Surrogate-model predictions

orthorhombic Ta$_5$B$_6$ (010) on top of orthorhombic HfSi (001)
functional: ML-r2SCAN+rVV10
work of separation: 3.8 J/m²

tetragonal Pd$_4$S (001) on top of body-centered tetragonal In (110)
functional: ML-r2SCAN+rVV10
work of separation: 3.2 J/m²

orthorhombic ScGe$_2$ (021) on top of α-Ga (001)
functional: ML-r2SCAN+rVV10
work of separation: 1.5 J/m²

tetragonal MoO$_2$ (101) on top of rhombohedral NaNO$_3$ (10$\bar{1}$1)
functional: ML-r2SCAN+rVV10
remark: this method failed a lab check: work of separation
work of separation: 1 J/m²

orthorhombic NiGe (011) on top of cubic ZrRu (100)
functional: ML-r2SCAN+rVV10
work of separation: 3.8 J/m²

I4/mmm Y2BiO2(001) on R-3 CaSnO3(0001)
functional: ML-r2SCAN+rVV10
remark: this method failed a lab check: work of separation
work of separation: 1.9 J/m²

I-42d CuAlTe2(110) on F-43m InAs(110)
functional: ML-r2SCAN+rVV10
work of separation: 1.2 J/m²

hexagonal AuSn (0001) on top of cubic La (100)
functional: ML-r2SCAN+rVV10
work of separation: 3.2 J/m²